Surrogate-model predictions

Task: estimate the surrogate HSE06 result for Lu substituting for Hf paired with interstitial N at nearest-neighbour distance in polar orthorhombic HfO2.
Answer: pair binding energy for a Fermi level at the conduction band's bottom -0.02 eV

Q: What does ML-HSE06 give for an interstitial H atom as a nearest neighbour of the Fe_Al substitutional defect in α-Al2O3?
A: The binding energy evaluated at the valence band's top is -0.78 eV.